Surrogate-model predictions

ZnTe (F-43m), Co migration by the interstitial mechanism, zinc-blende, charge 0; estimated HSE06; migration barrier 0.31 eV
bixbyite O3Y2, boron diffusing interstitially, -1 charge state; ML-estimated r2SCAN; migration barrier 1.75 eV
BAs (F-43m), Se migration by the interstitial mechanism, zinc-blende, charge +2; ML-r2SCAN; migration barrier 1.9 eV
HfO4Zr (Pc), oxygen self-interstitial complexed with lithium incorporated on the zirconium sublattice (O_i–Li_Zr), long-range-ordered alloy; ML-estimated HSE06; association energy ((Li_Zr–O_i)[0] from Li_Zr[0] + O_i[0], positive means attraction) 1.77 eV
cubic In2O3, sodium incorporated on the indium sublattice complexed with magnesium incorporated on the indium sublattice (NaIn–MgIn); estimated HSE06 (remark: shallow levels aren't counted); (-1/-2) level relative to the valence band maximum 1.55 eV
monoclinic O2Zr (P2_1/c), magnesium incorporated on the zirconium sublattice complexed with calcium incorporated on the zirconium sublattice (MgZr–CaZr); surrogate HSE06; association energy (neutral pair from neutral constituents, positive means attraction) 0.97 eV
4H-SiC (P63mc), C on Si's site next to interstitial Fe; ML-HSE06; association energy (E_F at midgap, positive means attraction) 1.18 eV
GaInO4Zn (P2/m), strontium incorporated on the indium sublattice complexed with aluminum incorporated on the indium sublattice (SrIn–AlIn), long-range-ordered alloy; ML-HSE06 (remark: shallow levels aren't counted); (0/-1) level's depth below the conduction band minimum 2.29 eV
2H-Se2W (P6_3/mmc), titanium incorporated on the tungsten sublattice complexed with tellurium incorporated on the selenium sublattice (TiW–TeSe); ML-estimated HSE06 (remark: shallow levels aren't counted); (-1/-2) level relative to the valence band maximum 0.73 eV
rutile GeO2 (P42/mnm), Ba on Ge's site next to N on O's site; surrogate HSE06; association energy (E_F at the VBM, positive means attraction) 2.57 eV
α-Al2O3, strontium incorporated on the aluminum sublattice complexed with lithium incorporated on the aluminum sublattice (SrAl–LiAl); estimated HSE06; association energy ((Li_Al–Sr_Al)[+2] from Li_Al[+1] + Sr_Al[+1], positive means attraction) 1.63 eV
tetragonal O3SrTi (I4/mcm), strontium-on-oxygen antisite complexed with phosphorus incorporated on the oxygen sublattice (SrO–PO); ML-estimated HSE06; association energy ((P_O–Sr_O)[+5] from P_O[+1] + Sr_O[+4], positive means attraction) 0.6 eV
zincblende AsGa, nitrogen incorporated on the arsenic sublattice complexed with fluorine incorporated on the arsenic sublattice (NAs–FAs); ML-estimated HSE06 (remark: shallow levels aren't counted); (+2/+1) level relative to the valence band maximum 0.65 eV
zincblende GeSi, germanium vacancy complexed with sulfur incorporated on the germanium sublattice (VGe–SGe), long-range-ordered alloy; ML-predicted HSE06; association energy (neutral pair from neutral constituents, positive means attraction) 2.02 eV
beta-N4Si3 (P6_3/m), magnesium incorporated on the silicon sublattice complexed with lanthanum incorporated on the silicon sublattice (MgSi–LaSi); ML-predicted HSE06 (remark: shallow levels aren't counted); (-2/-3) level relative to the valence band maximum 2.79 eV
monoclinic Ga2O3, nickel at an interstitial site complexed with phosphorus incorporated on the gallium sublattice (Ni_i–P_Ga); ML-estimated HSE06 (remark: shallow levels aren't counted); (+3/+2) level's depth below the conduction band minimum 1.87 eV
diamond-cubic Ge (Fd-3m), Zn on Ge's site next to Zn on Ge's site; ML-predicted HSE06; association energy ((Zn_Ge–Zn_Ge)[-3] from Zn_Ge[-2] + Zn_Ge[-2] + h⁺, positive means attraction) -0.75 eV
tetragonal rutile O2Sn, tin vacancy complexed with arsenic incorporated on the tin sublattice (VSn–AsSn); ML-predicted HSE06; association energy ((As_Sn–V_Sn)[+1] from As_Sn[+1] + V_Sn[0], positive means attraction) 0.95 eV
wurtzite BeO (P63mc), N on O's site next to Sc on Be's site; ML-estimated HSE06 (remark: shallow levels aren't counted); (0/-2) level relative to the valence band maximum 8.74 eV
2H-S2W (P6_3/mmc), nitrogen incorporated on the sulfur sublattice complexed with magnesium incorporated on the tungsten sublattice (NS–MgW); ML-estimated HSE06; association energy ((Mg_W–N_S)[0] from Mg_W[0] + N_S[0], positive means attraction) 0.59 eV
m-HfO2, niobium incorporated on the hafnium sublattice complexed with arsenic incorporated on the oxygen sublattice (NbHf–AsO); surrogate HSE06; association energy (Fermi level at the host's own trapped hole's level, positive means attraction) -1.14 eV
wurtzite AlN (P6_3mc), chromium at an interstitial site complexed with rhenium incorporated on the aluminum sublattice (Cr_i–Re_Al); ML-HSE06 (remark: shallow levels aren't counted); (+2/+1) level's depth below the conduction band minimum 3.04 eV
C (Fd-3m), Mg migration by the interstitial mechanism, diamond-cubic, charge 0; ML-estimated HSE06; migration barrier 1.88 eV
WC-type NTa, rhenium–vacancy pair moving on the nitrogen sublattice; surrogate r2SCAN; migration barrier 4.9 eV